Cs3Y2ScSe6 (C2/m), Se on Y's site by ML-r²SCAN+rVV10 with HSE06 band edges (remark: further charges may be stable) => transition level above valence band (+1/0) 0.8 eV
strontium scandate (P21/c), O-site F by ML-hybrid DFT (HSE06) (remark: further charges may be stable) => transition level above valence band (+1/0) 5.0 eV